About these data: all values are estimated by a machine-learned model of the named method and are neither calculated nor measured. Some random noise has been added.

The value we adopt for the ML-HSE06 defect-defect binding energy of one Cu atom in place of a host Si atom next to substitutional Ru on the Si site in SiGe (remark: all defects neutral) is 0.3 eV.
The entry for an extra Mn atom between lattice sites at the Ta2B/Si(001) interface (remark: an idealized interface) records the ML-r2SCAN bulk-to-interface transfer energy (dopant energy at the best interface site minus that in the semiconductor) as -2.74 eV.
In ML-r2SCAN, the segregation energy (final minus initial energy as the dopant leaves the semiconductor interior for the best interface site) associated with the MoSi2 (MoSi2 type)/Ge(111) interface with substitutional Se on the Ge site (remark: an idealized interface) is -1.60 eV.
For an interface between amorphous La0.8Si0.2O1.6 and Si(001) containing substitutional Ge (remark: an idealized interface; a learned potential made the glass), we find the ML-r2SCAN interface segregation energy to be about -0.3 eV.
The ML-HSE06 interstitial-to-cluster binding energy for Ru at an interstitial site added to the dopant-decorated vacancy B2V in silicon (remark: all defects neutral) is about 4.2 eV.
Within ML-HSE06, the trap binding energy (last interstitial only, all species neutral, positive if trapped) for one Al atom in an interstitial position held at the SV complex in germanium comes to about 4.62 eV.
Method: ML-r2SCAN; property: minimum segregation energy (interface minus semiconductor interior, at the most favourable site); structure: the Sc interstitial at the plane of contact between Mo and Ge(001) (remark: an idealized interface); value: about -2.0 eV.
If you need the interfacial work of separation for the Cu(111)/ZrO2(101) (tetragonal zirconia structure) boundary decorated with 4.4 atoms/nm² of H (remark: this method failed a lab check: a work of adhesion's change between two substrates), ML-r2SCAN+rVV10 gives about 0.84 J/m2.
ML-r2SCAN | an interstitial Mn atom placed at the Gd-on-SiGe(110) interface (remark: an idealized interface) | dopant segregation energy (positive if the dopant prefers the semiconductor interior to every interface site) | about -4.2 eV
[ML-HSE06] The defect-defect binding energy for the 1NN complex of the Nb_Si substitutional defect with vanadium on the Ge sublattice in SiGe, ordered as zinc blende (the real alloy is random) (remark: all defects neutral) is 1.11 eV.
Density functional theory with ML-r2SCAN puts the solute segregation energy (energy with the dopant at its preferred interface site less that with it in the semiconductor) for the LaGe/Si(001) heterointerface hosting the Ta_i defect (remark: an idealized interface) at -1.2 eV.
When Ru(0001) in contact with B-ended aluminium diboride-type VB2(0001) across an interface containing 1.1e15 atoms/cm² of O (remark: not checked against measurements) is treated with ML-r2SCAN, the relaxed work of separation (cost per unit area of detaching the film, with the impurity on the more favourable face) is about 0.1 J/m2.
If ML-r2SCAN is used for an overlayer of Al(111) on wurtzite-type AlN(10-10) with 4.9 atoms/nm² of N at the buried interface (remark: not checked against measurements), the resulting work of separation (relaxed, with the impurity staying on whichever surface gives the lower energy) is about 2.53 J/m2.
Going by ML-r2SCAN, the segregation energy (minimum dopant energy over interface sites minus its energy within the semiconductor) for substitutional N placed at the HfOs (relaxed from COD 1523505)-on-Si(110) interface (remark: an idealized interface) should be about -2.94 eV.
The ML-HSE06 value of the binding energy (energy released when two neutral defects form a neutral pair) for substitutional Fe on the Mo site immediately neighbouring a vacancy left by a missing Mo atom in bulk 2H-MoS2 is 0.6 eV.
Going by ML-r2SCAN, the segregation energy per atom (most stable interface position minus a position inside the semiconductor) for a single Sn atom replacing Si at the amorphous Lu0.8Ti0.2O1.6/Si(001) interface (remark: an idealized interface; a learned potential made the glass) should be 0.7 eV.
